{"formula": "nickel containing dissolved osmium at 500 kelvin", "xc": "ML-r²SCAN", "Gibbs free energy of grain boundary segregation [eV]": -0.16}
{"formula": "Zn2MgGeTe2Se2", "sg": "C2", "case": "N on Te's site, in the growth that favours it most", "xc": "ML-r²SCAN+rVV10 with HSE06 band edges", "remark": "further charges may be stable", "energy of defect formation with the Fermi level at the gap centre [eV]": 1.92}
{"formula": "F-43m CdTe(100)/P63/mmc WSe2(0001) heterojunction", "xc": "ML-r²SCAN+rVV10 with HSE06 band edges", "valence band discontinuity ΔEv (positive if higher in CdTe) [eV]": 0.22}
{"formula": "FrNdCdPo2Te", "sg": "Cmcm", "case": "(130) surface", "xc": "ML-r²SCAN+rVV10", "surface energy per unit area [J/m²]": 0.37}
{"formula": "InAs0.0625P0.9375/In0.125Al0.875Sb on GaSb(001)", "xc": "ML-HSE06 + spin-orbit coupling", "remark": "this method failed a lab check", "valence band discontinuity ΔEv (positive if higher in InAs0.0625P0.9375) [eV]": -0.53}
{"formula": "Mg2Ag2In3", "sg": "C2/m", "xc": "ML-r²SCAN", "plasma frequency [eV]": 6.67}
{"formula": "Pca21 HfO2(110) on C2/m As2Te3(001)", "xc": "ML-r²SCAN+rVV10 with HSE06 band edges", "valence band discontinuity ΔEv (positive if higher in HfO2) [eV]": -2.77}
{"formula": "ScRh2Fe2B", "sg": "P4/mmm", "xc": "ML-r²SCAN", "shear modulus G [GPa]": 78}
{"formula": "V3Au2Zn4", "sg": "C2/m", "xc": "ML-r²SCAN", "plasma frequency [eV]": 2.71}
{"formula": "Hf2SiAg2SnO8", "sg": "P1", "xc": "ML-r²SCAN", "effective mass of holes [m_e]": 2.35}
{"formula": "BaAg2GeSe4", "sg": "P3121", "xc": "ML-r²SCAN", "static relative permittivity": 12.1}
{"formula": "Pt3Os on amorphous ZrO2 with 2 O/nm² between them", "xc": "ML-r²SCAN", "remark": "a learned potential made the glass", "unrelaxed W_sep [J/m²]": 2.20}